Estimates for ideal, clean interfaces

compound & method & remark & interface separation energy [J/m2] \\
\hline
cubic CrN(100) with a face-centered cubic Al(100) overlayer & ML-r2SCAN+rVV10 & this method failed a lab check: work of separation & 1.4 \\
hexagonal CdSe(0001)B with a cubic GaSb(111)A overlayer & ML-r2SCAN+rVV10 & - & 1.4 \\
monoclinic TaON(100) with a rhombohedral MgCN2(01-12) overlayer & ML-r2SCAN+rVV10 & - & 0.9 \\
tetragonal RbN3(001) with a TaN(10-10) (P-6m2) overlayer & ML-r2SCAN+rVV10 & this method failed a lab check: work of separation & 0.3 \\